# Predictions of a model fitted to DFT for materials that may not exist

Calculations on Ag$_{3}$Sn/a-HfO$_{2}$ with ML-r²SCAN (remark: a learned potential made the glass; this method failed a lab check) yield an effective work function of 4.17 eV.

Calculations on largely disordered AlNi/a-SiO$_{2}$ with ML-r²SCAN (remark: a learned potential made the glass; this method failed a lab check) yield an effective work function of 4.08 eV.

Calculations on PdZr on amorphous Al2O3 with ML-r²SCAN (remark: a learned potential made the glass; this method failed a lab check) yield an effective work function of 3.87 eV.

With ML-r²SCAN, we obtain for ScSb/a-HfO$_{2}$, with 4.5 interfacial O atoms per nm² (remark: a learned potential made the glass; this method failed a lab check) an effective work function of 3.81 eV.

With ML-r²SCAN, we obtain for PtNb on amorphous ZrO2 (remark: a learned potential made the glass; this method failed a lab check) an effective work function of 4.16 eV.

Calculations on Cu$_{3}$Ru/a-ZrO$_{2}$, with 2 interfacial O atoms per nm² with ML-r²SCAN (remark: a learned potential made the glass; this method failed a lab check) yield an effective work function of 4.55 eV.

With ML-r²SCAN, we obtain for Sc$_{3}$Be/a-HfSiO$_{4}$ (remark: a learned potential made the glass; this method failed a lab check) an effective work function of 3.73 eV.

Calculations on Nb$_{3}$Lu/a-SiO$_{2}$ with ML-r²SCAN (remark: a learned potential made the glass; this method failed a lab check) yield an effective work function of 3.46 eV.

Calculations on Lu3Cr on amorphous SiO2 with ML-r²SCAN (remark: a learned potential made the glass; this method failed a lab check) yield an effective work function of 3.31 eV.

Calculations on IrPt/a-Al$_{2}$O$_{3}$ with ML-r²SCAN (remark: a learned potential made the glass; this method failed a lab check) yield an effective work function of 5.26 eV.

Calculations on crystalline CuNi on amorphous ZrO2 with ML-r²SCAN (remark: a learned potential made the glass; this method failed a lab check) yield an effective work function of 4.50 eV.

With ML-r²SCAN, we obtain for Mo3Sn on amorphous ZrO2 (remark: a learned potential made the glass; this method failed a lab check) an effective work function of 4.18 eV.

With ML-r²SCAN, we obtain for Nb$_{3}$Ru/a-HfO$_{2}$, with 2 interfacial O atoms per nm² (remark: a learned potential made the glass; this method failed a lab check) an effective work function of 3.93 eV.

Calculations on Sr$_{3}$Si/a-HfO$_{2}$ with ML-r²SCAN (remark: a learned potential made the glass; this method failed a lab check) yield an effective work function of 3.21 eV.

With ML-r²SCAN, we obtain for Tl$_{3}$Hf/a-SiO$_{2}$ (remark: a learned potential made the glass; this method failed a lab check) an effective work function of 3.81 eV.

Calculations on BeFe/a-SiO$_{2}$ with ML-r²SCAN (remark: a learned potential made the glass; this method failed a lab check) yield an effective work function of 3.97 eV.